Rough figures, taken from calculations and perturbed at random

Si2N2O (space group Cmc21), boron migration by the interstitial mechanism, orthorhombic, charge +3 by approximate r2SCAN => activation energy for migration (along [0 0 1]) 2.08 eV
LiTaO3 (space group R3c), Br in interstitial configuration in charge state +1, rhombohedral by approximate HSE06 => migration barrier (along [1 2 -1]) 1.2 eV
GeO2 (space group P3121), Al migration by the interstitial mechanism, α-quartz, charge +3 by approximate HSE06 => energy barrier for diffusion (excluding formation) (along [0 0 1]) 0.42 eV
3C-SiC, Sn_Si + V_Si complex in the +1 charge state, unpaired electrons: 1 by approximate HSE06 => migration enthalpy (in all three dimensions) 7.74 eV
Nb (space group Im-3m), In_Nb with a neighbouring V_Nb, bcc by approximate r2SCAN => long-range migration barrier (in all three dimensions) 0.38 eV
zinc-blende InP, Ta_int in charge state +4, unpaired electrons: 1 by approximate HSE06 => migration energy (in all three dimensions) 2 eV
CdTe (space group F-43m), In migration by the interstitial mechanism, zinc-blende, charge +3 by approximate HSE06 (remark: In r2SCAN a form with the displaced host atom further from the guest, or the host further rearranged, lies up to 0.6 eV below the lowest compact form) => migration barrier (in all three dimensions) 0.92 eV
Ga2O3 (space group C2/m), diffusing Sb interstitials, q = +5, β-phase by approximate HSE06 (remark: r2SCAN's barrier changed by +0.42 eV from the smaller supercell to the larger, so it may not be converged in the cell's size; In r2SCAN a form with the displaced host atom further from the guest, or the host further rearranged, lies up to 0.7 eV below the lowest compact form; The r2SCAN search in 90 sites also met a path whose top is at only about 1.3 eV) => migration barrier (along [0 0 1]) 2.07 eV
silicon, interstitially diffusing Mo, q = 0 by approximate r2SCAN (remark: At the highest saddle the closed shell isn't the lowest electronic state; If the spin changes on the way, to 2 unpaired electrons, the barrier in r2SCAN could be as low as 2.26 eV; If the spin changes on the way, to 2 unpaired electrons, the barrier in HSE06 could be as low as 2.20 eV; If the spin changes on the way, to 4 unpaired electrons, the barrier in r2SCAN in the smaller cell could be as low as 2.32 eV) => long-range migration barrier (in all three dimensions) 2.11 eV
In2O3 (space group Ia-3), Ge interstitial in charge state +4, bixbyite by approximate r2SCAN (remark: r2SCAN's barrier changed by -0.67 eV from the smaller supercell to the larger, so it may not be converged in the cell's size) => migration barrier (in all three dimensions) 0.91 eV
SiO2 (space group P3221), C_O with a neighbouring V_O with charge -2, α-quartz by approximate r2SCAN (remark: The r2SCAN search in the smaller supercell gave a path whose top lies 0.4 eV above this path's highest saddle in that same cell; In r2SCAN a form with the empty site further from the guest, or the host further rearranged, lies up to 0.8 eV below the lowest compact form; The r2SCAN search in 72 sites also met a path whose top is at only about 4.2 eV; The lowest form's or the saddle's largest moves, in the smaller cell and then in HSE06, add up to over 0.8 Å, so HSE06's value is less sure) => migration barrier (along [0 0 1]) 4.74 eV
Al2O3, interstitially diffusing Au in charge state -1, θ-phase by approximate r2SCAN (remark: In r2SCAN a form with the displaced host atom further from the guest, or the host further rearranged, lies up to 0.5 eV below the lowest compact form) => rate-limiting migration barrier (along [0 1 0]) 1 eV
TiO2 (space group I41/amd), interstitial gold diffusion, anatase, charge +3 by approximate r2SCAN => migration barrier (in all three dimensions) 1.87 eV
rhombohedral YOF, interstitial C atom carrying total charge +4 by approximate HSE06 (remark: In r2SCAN a form with the displaced host atom further from the guest, or the host further rearranged, lies up to 0.2 eV below the lowest compact form; In r2SCAN the search met a form with two or more host atoms on other elements' sites, 1.8 eV under the path's top) => activation energy for migration (within the (0 0 1) plane) 1.21 eV
InGaAs2 (space group P-4m2), Br in interstitial configuration, q = +1, ordered zinc-blende by approximate r2SCAN => migration barrier (within the (0 0 1) plane) 1.17 eV
MgO (space group Fm-3m), vacancy-mediated Ga_Mg (V_Mg partner) carrying total charge -1, rock-salt by approximate r2SCAN => migration barrier (in all three dimensions) 1.9 eV